Estimates, from a fitted model

# ML-estimated thermal conductivity [W/m·K]; ML-estimated compression modulus [GPa]
VBiSe4: 0.86 39.7
MnPMg3: 3.18 67
Zn0.97Mg0.03SiAs2: 10.8 75
Ho2Cs3I6F3: 0.59 17.0
SrH2O2: 8.1 31.8
SrRu2Bi2: 11.0 64
Ni2.55Co0.45Pb2Se2: 3.06 74
PbCs4F6: 0.430 20.7
Cm ErBa4B3Te10: 0.63 24.9
ScSbRh: 8.9 122
La2P: 7.7 62
SnAl4C4: 10.2 151
ordered In0.75Al1.25O3: 8.9 202
monoclinic B2Se7Au2 (#15): 2.26 22.3
LaSSbTe2: 0.80 43.1
VLaSI: 2.21 47.5
KY(MoO4)2: 3.06 61
Mg1.6Ca0.4Si: 4.46 54
La3FeSr4O10: 1.81 113
BeGeAs2: 37.1 78
VScP: 17.5 125
cubic CuFe1.65Sn0.35S4 (#227): 2.45 82
SnPr2Se5: 0.95 68
WMnS4: 7.3 40.4